Machine-learning estimates, not calculations

We ran estimated r2SCAN+rVV10 on Fm-3m SrO(100) on Pmc21 AlInN2(010) [wurtzite (10-10)] and found that its separation work is 1 J/m^2. We ran estimated r2SCAN+rVV10 on the Ir2P(111)/Ni3Ge(111) interface and found that its separation work is 3.5 J/m^2. We ran estimated r2SCAN+rVV10 on the RbI(100)/SrF2(111) interface and found that its separation work is 0.2 J/m^2. When the Co2MnSi(110)/MgPd(111) interface is calculated with estimated r2SCAN+rVV10, the separation work is 3 J/m^2. We ran estimated r2SCAN+rVV10 on P-3m1 CaI2(0001) on Fm-3m ThO2(111) and found that its separation work is 0.3 J/m^2. When the ScGe(001)/Mn2Au(110) interface is calculated with estimated r2SCAN+rVV10, the separation work is 2.1 J/m^2. When the Nd2O3(0001)/BaS(100) interface is calculated with estimated r2SCAN+rVV10, the separation work is 0.6 J/m^2. When Tl(0001) on NaTaO3(001) (orthorhombic perovskite structure) is calculated with estimated r2SCAN+rVV10 (remark: this method failed a lab check: a work of adhesion's change between two substrates), the ideal work of separation (W_sep) is 0.4 J/m^2. When P6/mmm YSi2(10-10) on I-42d MgGeP2(001) is calculated with estimated r2SCAN+rVV10 (remark: this method failed a lab check: work of separation), the separation work is 1.8 J/m^2. We ran estimated r2SCAN+rVV10 on Fd-3m LaRu2(110) on Pm-3m VTc(100) and found that its separation work is 5.1 J/m^2. We ran estimated r2SCAN+rVV10 on Au(111) on Y2SiO5(001) (X2 oxyorthosilicate structure) (remark: this method failed a lab check: a work of adhesion's change between two substrates) and found that its ideal work of separation (W_sep) is 0.8 J/m^2. When Fm-3m Rh(100) on P63/mmc ZrNi3(0001) is calculated with estimated r2SCAN+rVV10, the separation work is 4.9 J/m^2. We ran estimated r2SCAN+rVV10 on the K2S(111)/KHgF3(100) interface and found that its separation work is 1.5 J/m^2. When the TaO2(100)/NbB(001) interface is calculated with estimated r2SCAN+rVV10, the separation work is 2.2 J/m^2. When the KMgF3(110)/KNbO3(100) interface is calculated with estimated r2SCAN+rVV10, the separation work is 0.5 J/m^2. We ran estimated r2SCAN+rVV10 on the WB2(0001)/AlGaN2(110) [wurtzite (10-10)] interface (remark: this method failed a lab check: work of separation) and found that its separation work is 3.7 J/m^2. We ran estimated r2SCAN+rVV10 on the Ti3AlC(100)/Ta2Si(101) interface and found that its separation work is 4.2 J/m^2. We ran estimated r2SCAN+rVV10 on F-43m InP(110) on Fm-3m GeTe(110) and found that its separation work is 0.8 J/m^2. When Pm-3m RuAl(110) on I4/mcm CuAl2(110) is calculated with estimated r2SCAN+rVV10, the separation work is 3.8 J/m^2. We ran estimated r2SCAN+rVV10 on the Nb2Se3(10-1)/RuGe(110) interface (remark: this method failed a lab check: work of separation) and found that its separation work is 0.8 J/m^2. We ran estimated r2SCAN+rVV10 on the Sb2TeSe2(0001)/MgI2(0001) interface and found that its separation work is 0.2 J/m^2. When the GaAs(100)/InP(110) interface is calculated with estimated r2SCAN+rVV10, the separation work is 1 J/m^2. We ran estimated r2SCAN+rVV10 on the Zr3Si(100)/CaF2(110) interface (remark: this method failed a lab check: work of separation) and found that its separation work is 1.3 J/m^2. When the V3S(100)/RuTe2(100) interface is calculated with estimated r2SCAN+rVV10 (remark: this method failed a lab check: work of separation), the separation work is 2.3 J/m^2.